Calculated results with some random noise added

{"compound": "polar orthorhombic HfO2", "system": "Ta replacing a Hf atom beside a Sr atom occupying a Hf site", "method": "approximate HSE06", "remark": "the host may rearrange around Sr_Hf–Ta_Hf(+1)", "+1/-1 ionization level above the VBM [eV]": 0.88}
{"compound": "α-Al2O3", "system": "hafnium replacing an aluminum atom paired with nitrogen on the oxygen site", "method": "approximate HSE06", "position of the +1/0 level above the VBM [eV]": 2.46}